| Formula | Space group | System | Method | ΔEf [eV] |
|---|---|---|---|---|
| Rh2TiGe | Fm-3m | neutral Rh vacancy, Rh-rich | ML-r²SCAN | 0.15 |
| Al(SeO4)F | C2/m | neutral Se vacancy, Se-rich | ML-r²SCAN | 7.27 |
| ordered Mg0.9375Zn0.0625O | P4/mmm, tetragonal | neutral Mg monovacancy (V_{Mg}), Mg-rich chemical potentials | ML-r²SCAN | 8.10 |
| Ag2GaScTe4 | I-4, tetragonal | neutral Te monovacancy (V_{Te}), Te-rich chemical potentials | ML-r2SCAN+rVV10 | 2.48 |
| Cr3Ru | P4/mmm | neutral Ru vacancy, Ru-rich | ML-r²SCAN | 2.23 |
| Zn4GeO6 | R3m, rhombohedral | neutral O monovacancy (V_{O}), O-rich chemical potentials | ML-r²SCAN | 3.63 |
| Sr2La2Ta2Sn3W3 | F-43m | neutral La vacancy, La-rich | ML-r²SCAN | 2.25 |
| MgBeBN | P63/mmc, hexagonal | neutral N monovacancy (V_{N}), N-rich chemical potentials | ML-r²SCAN | 4.85 |
| Er2US6 | P42/mnm | neutral S vacancy, S-rich | ML-r2SCAN+U | 2.33 |
| YPtSi3 | I4mm, tetragonal | neutral Pt monovacancy (V_{Pt}), Pt-rich chemical potentials | ML-r²SCAN | 3.29 |
| VPt3 | I4/mmm, tetragonal | neutral Pt monovacancy (v_{Pt}), Pt-rich chemical potentials | ML-r²SCAN | 1.72 |
| Y2GaP | Cmcm | neutral Ga vacancy, Ga-rich | ML-r²SCAN | 2.30 |